Im-3m Cr(110) on Pnma K2SO4(001)
functional: ML-r2SCAN+rVV10 with HSE06 band edges
remark: this method failed a lab check
φ_Bn: 2.57 eV

Y2PtSe (Cmcm, no. 63), neutral Pt vacancy (V_Pt), Pt-rich
functional: ML-r2SCAN+rVV10
defect formation enthalpy ΔH_f: 2.81 eV